None of the values below was calculated or measured; each is a machine-learned estimate of what the named method would yield. Some random noise has been added.

Evaluating the segregation energy (best interface site versus semiconductor bulk, negative values favour pile-up) for one germanium atom in place of a host Si atom at the junction of TaRh3 (relaxed from COD 1537859) and Si(001) (remark: an idealized interface) with ML-estimated DFT-r2SCAN gives 0.5 eV.
Method: ML-estimated DFT-r2SCAN; property: interfacial dopant segregation energy; structure: an extra titanium atom between lattice sites at the Si(111) face beneath a layer of CuAl (relaxed from COD 9017528) (remark: an idealized interface); value: -1.89 eV.
Result for one gold atom in an interstitial position at the plane of contact between a-Zr0.7La0.3O1.85 and Si(001) (remark: an idealized interface; a learned potential made the glass), ML-estimated DFT-r2SCAN level, segregation energy (final minus initial energy as the dopant leaves the semiconductor interior for the best interface site): about -0.7 eV.
This section concerns the Sc (hcp)/Ge(111) interface with the platinum interstitial (remark: an idealized interface), whose interface segregation energy (referenced to the dopant inside the semiconductor, negative if the best interface site attracts it) in ML-estimated DFT-r2SCAN is -3.3 eV.
ML-estimated DFT-r2SCAN | bismuth on the Si sublattice at the interface of Re on SiGe(001) (remark: an idealized interface) | segregation energy (best interface site versus semiconductor bulk, negative values favour pile-up) | about -0.54 eV
The short answer is that the ML-estimated DFT-r2SCAN dopant segregation energy (positive if the dopant prefers the semiconductor interior to every interface site) for an interstitial palladium atom at the LaRh2 (relaxed from COD 1539384)/Ge(110) interface (remark: an idealized interface) is about -1.4 eV.
For the bulk-to-interface transfer energy (dopant energy at the best interface site minus that in the semiconductor) for an interstitial zirconium atom at the Lu/Si(111) interface (remark: an idealized interface), the ML-estimated DFT-r2SCAN value is about -3.2 eV.
Property: interface segregation energy; system: lithium at an interstitial site in the interfacial region of a-Zn0.7Zr0.3O1.3/Si(001) (remark: an idealized interface; a learned potential made the glass); ML-estimated DFT-r2SCAN value: -1.61 eV.
What does ML-estimated DFT-r2SCAN give for the interface segregation energy (referenced to the dopant inside the semiconductor, negative if the best interface site attracts it) of the N_i defect at an interface site in the CaGe/SiGe(001) stack (remark: an idealized interface)? -2.79 eV.
Using ML-estimated DFT-r2SCAN, we find that the interfacial dopant segregation energy for bismuth substituting for Si at the interface of Si(001) with an overlayer of NbGe2 (CrSi2 type) (remark: an idealized interface) is about -1.50 eV.
For reference, the ML-estimated DFT-r2SCAN dopant segregation energy (positive if the dopant prefers the semiconductor interior to every interface site) for an extra zinc atom between lattice sites at the Mo3Si (A15)/Si(111) interface (remark: an idealized interface) is -0.9 eV.
Applied to the Ti_i defect placed at the PdSi-on-Ge(001) interface (remark: an idealized interface), ML-estimated DFT-r2SCAN gives the interfacial segregation energy as -2.81 eV.
